Estimates, from a fitted model

# ML-estimated bulk modulus [gigapascals]; ML-estimated temperature of fusion [K]; ML-estimated modulus of rigidity [GPa]; ML-estimated highest optical phonon frequency [cm⁻¹]
Al$_4$ZnCdO$_8$ | 198, 2000, 90, 794
Ni$_3$P$_2$S$_8$ | 28.0, 1100, 20, 638
gadolinium monoxide (GdO) | 150, 2800, 80, 293
BrDyGe$_3$O$_{10}$Zn$_3$ | 108, 1600, 39, 871
SnAsSe$_3$ | 28.1, 770, 15, 280
Sr$_{1.5}$Ba$_{0.5}$Bi [I4/mmm] | 29.6, 1600, 19, 139
AgTe$_2$ | 47.1, 800, 16, 160
yttrium nitrate (Y(NO$_3$)$_3$) | 23.5, 610, 11, 1613